Values estimated by a neural network for possibly hypothetical materials:

formula; space group; case; method; remark; result
GaAs0.5625Sb0.4375/In0.4375Al0.5625As0.25P0.75 heterojunction, (001) orientation, at the in-plane lattice constant of In0.25Al0.75P; -; -; ML-HSE06 + SOC; this method failed a lab check; valence band offset (GaAs0.5625Sb0.4375 relative to In0.4375Al0.5625As0.25P0.75) 1.24 eV
monoclinic Al2Pd3; P2_1/c, monoclinic; -; ML-DFT-r2SCAN; -; predicted energy band gap 0.00 eV
Ir(001) on Ti5Si3(10−10) (Mn5Si3 structure); -; -; ML-r²SCAN+rVV10; this method failed a lab check; work of interfacial separation per unit area 5.86 J/m2
orthorhombic ordered KSb0.5P0.5; Cmcm, orthorhombic; for T = 300 K; ML-r²SCAN+rVV10; -; lattice thermal conductivity κ_l in the absence of isotopic disorder 0.94 W/m·K
β-In0.25Ga1.75O3/β-Al0.25In0.25Ga1.5O3 heterojunction, (−201) orientation, at the in-plane lattice constant of β-Al0.75In0.5Ga0.75O3; -; -; an ML model of a dielectric-dependent hybrid + SOC; this method failed a lab check; conduction band offset (β-Al0.25In0.25Ga1.5O3 relative to β-In0.25Ga1.75O3) 0.13 eV
rhombohedral RbTbS2(10-11) on a cubic LiTl(100) substrate, fit 4; -; -; ML-r²SCAN+rVV10; this method failed a lab check; interface separation energy 0.68 J/m2
Al13CdAsO4; P-1; -; ML-r²SCAN+rVV10; -; ΔH_f -1.01 eV/atom
monoclinic Cs2LiPdPt4; P2/m, monoclinic; -; ML-DFT-HSE06; -; predicted energy band gap 0.00 eV
MgAl8Ge4O19; Fdd2; -; ML-DFT-HSE06; -; ion-clamped dielectric constant 3.09
hexagonal CaPdAg4; P-6m2, hexagonal; -; ML-DFT-r2SCAN; -; predicted energy band gap 0.00 eV
Ta2O5–PbO glass (78.6 mol% Ta2O5, 21.4 mol% PbO); -; -; ML-r²SCAN+rVV10; a learned potential made the glass; E 79 GPa
monoclinic TiSi39C40; Cm, monoclinic; (010)-oriented surface; ML-RPBE; -; RPBE ΔE_ads(*C) 2.53 eV